Estimated by a model fitted to DFT

Formula & Space group & System & Functional & Result \\
\hline
Sc2O3 & Ia-3 & Sr migration by the interstitial mechanism, bixbyite, charge +2 & ML-estimated r2SCAN & migration enthalpy 2.01 eV \\
rhombohedral YOF & - & interstitial Hf atom in charge state +2 & ML-estimated r2SCAN & energy barrier for diffusion (excluding formation) 2.14 eV \\